1. InAs/ZnxCd1−xSe (x = 0.5625) heterostructure, strained to GaSb (001): ML-HSE06+SOC (remark: this method failed a lab check) conduction-band offset (Zn0.5625Cd0.4375Se minus InAs) 0.55 eV